Calculated results with some random noise added

crystal & space group & system & functional & remark & result \\
\hline
monoclinic ZrO$_2$ & No. 14 & germanium–niobium complex (Ge$_{\mathrm{Zr}}$–Nb$_{\mathrm{Zr}}$) & approximate HSE06 hybrid DFT & - & pairing energy (positive if bound) for (Ge$_{\mathrm{Zr}}$-Nb$_{\mathrm{Zr}}$)$^{2-}$ from Ge$_{\mathrm{Zr}}^{2-}$ + Nb$_{\mathrm{Zr}}^{0}$ 0.01 eV \\
diamond-cubic Ge & No. 227 & arsenic–bismuth complex (As$_{\mathrm{Ge}}$–Bi$_{\mathrm{Ge}}$) & approximate HSE06 hybrid DFT & - & pairing energy (positive if bound) for (As$_{\mathrm{Ge}}$-Bi$_{\mathrm{Ge}}$)$^{2+}$ from As$_{\mathrm{Ge}}^{+}$ + Bi$_{\mathrm{Ge}}^{+}$ -0.42 eV \\
cubic Y$_2$O$_3$ & No. 206 & hydrogen–oxygen complex (H$_{\mathrm{i}}$–O$_{\mathrm{i}}$) & approximate HSE06 hybrid DFT & - & pairing energy (positive if bound) for (H$_{\mathrm{i}}$-O$_{\mathrm{i}}$)$^{2+}$ from H$_{\mathrm{i}}^{+}$ + O$_{\mathrm{i}}^{+}$ -0.22 eV \\
4H-SiC & No. 186 & aluminum–boron complex (Al$_{\mathrm{Si}}$–B$_{\mathrm{Si}}$) & approximate HSE06 hybrid DFT & - & pairing energy (positive if bound) for (Al$_{\mathrm{Si}}$-B$_{\mathrm{Si}}$)$^{2-}$ from Al$_{\mathrm{Si}}^{-}$ + B$_{\mathrm{Si}}^{-}$ -0.12 eV \\
HfO2 & Pca21 & vacancy of Hf next to interstitial H & approximate HSE06 hybrid DFT & the host may rearrange around v_Hf–H_i(+1); v_Hf(0) can rearrange into a lower defect; the host may rearrange around v_Hf(0); v_Hf can rearrange into a lower defect & pairing energy (positive if bound) for (V$_{\mathrm{Hf}}$-H$_{\mathrm{i}}$)$^{+}$ from V$_{\mathrm{Hf}}^{0}$ + H$_{\mathrm{i}}^{+}$ 1.26 eV \\
wurtzite GaN & - & iron–nitrogen complex (Fe$_{\mathrm{Ga}}$–N$_{\mathrm{i}}$) & approximate HSE06 hybrid DFT & - & pairing energy (positive if bound) for (Fe$_{\mathrm{Ga}}$-N$_{\mathrm{i}}$)$^{+}$ from Fe$_{\mathrm{Ga}}^{0}$ + N$_{\mathrm{i}}^{+}$ 0.3 eV \\
α-quartz SiO2 & P3221 & Al on Si's site next to C on O's site & approximate HSE06 hybrid DFT & Al_Si–C_O(-3) has rearranged away from the named sites; Al_Si–C_O(-3) may not be converged & pairing energy (positive if bound) for Fermi energy at the conduction band edge -1.7 eV \\
CaF$_2$ & No. 225 & oxygen–fluorine complex (O$_{\mathrm{F}}$–F$_{\mathrm{i}}$) & approximate HSE06 hybrid DFT & - & pairing energy (positive if bound) for (O$_{\mathrm{F}}$-F$_{\mathrm{i}}$)$^{-}$ from O$_{\mathrm{F}}^{0}$ + F$_{\mathrm{i}}^{-}$ 0.3 eV \\
alpha-Al2O3 & R-3c & vacancy of Al next to a vacancy of O & approximate HSE06 hybrid DFT & v_Al can rearrange into a lower defect & pairing energy (positive if bound) for (V$_{\mathrm{Al}}$-V$_{\mathrm{O}}$)$^{+}$ from V$_{\mathrm{Al}}^{-}$ + V$_{\mathrm{O}}^{2+}$ 2.67 eV \\
zinc-blende GaAs & - & selenium–tin complex (Se$_{\mathrm{As}}$–Sn$_{\mathrm{Ga}}$) & approximate HSE06 hybrid DFT & - & pairing energy (positive if bound) for Fermi energy at the valence band edge -0.68 eV \\
beta-Ga2O3 & C2/m & F on O's site next to interstitial H & approximate HSE06 hybrid DFT & - & pairing energy (positive if bound) for (F$_{\mathrm{O}}$-H$_{\mathrm{i}}$)$^{2+}$ from F$_{\mathrm{O}}^{+}$ + H$_{\mathrm{i}}^{+}$ 0.1 eV \\
bixbyite In$_2$O$_3$ & No. 206 & germanium–tungsten complex (Ge$_{\mathrm{In}}$–W$_{\mathrm{In}}$) & approximate HSE06 hybrid DFT & - & pairing energy (positive if bound) for Fermi energy at the conduction band edge -0.63 eV \\